Read every value below as a machine-learned estimate of what the stated method would give, not as a calculation or measurement. Some random noise has been added.

If ML-predicted r2SCAN is used for the Zn_Ge substitutional defect sitting between the Ru2Si film and the Ge(111) surface (remark: an idealized interface), the resulting energy of segregation (dopant at the optimal interface site minus dopant in the semiconductor) is -1.0 eV.
ML-predicted HSE06 | zinc-blende GaAs with an interstitial Fe atom sitting right next to the F_i defect | pair binding energy (energy of the isolated neutral defects minus that of the neutral pair) | 1.2 eV
The ML-predicted r2SCAN result for the relaxed separation work of the Cu(001)/N-ended tungsten carbide-type TaN(0001) boundary decorated with 4.8e14 F atoms per square centimetre (remark: not checked against measurements) is 0.9 J/m².
Result for one B atom in an interstitial position at the interface of Si(001) with an overlayer of amorphous ErLaO3 (remark: an idealized interface; a learned potential made the glass), ML-predicted r2SCAN level, interface segregation energy: -5.99 eV.
ML-predicted r2SCAN interface segregation energy for the Zn_i defect at the interface of Si(001) with an overlayer of Zr2Cu (remark: an idealized interface): -3.29 eV.
Our ML-predicted r2SCAN estimate of the relaxed separation work (lower of the values for leaving the impurity on the film or on the substrate) for a film of In(101) on BaF2(111) (fluorite structure) with 3.0 atoms/nm² of Cl at the interface (remark: not checked against measurements) is 0.3 J/m².
ML-predicted HSE06 predicts the pairwise binding energy for Zn at a site normally held by Si adjacent to a vacancy left by a missing Si atom in SiGe, ordered as zinc blende (the real alloy is random) (remark: all defects neutral) to be 1.5 eV.
